Approximate values from a learned model.

RhTaO4 (space group I41md), at 300 K by ML-r2SCAN → lattice part of the thermal conductivity along c 16.7 W/m·K
trigonal CaBe2Sb2 (space group No. 164), (10-11) surface by ML-r²SCAN+rVV10 → directionally averaged tensile surface stress 0.25 N/m
delta-AlO(OH) (space group No. 31) by ML-r²SCAN+U → linear pressure coefficient of Eg 75 meV/GPa
orthorhombic SiPSe (space group No. 52) by ML-r²SCAN+rVV10 and r²SCAN → averaged LO-phonon energy ELO 38.3 meV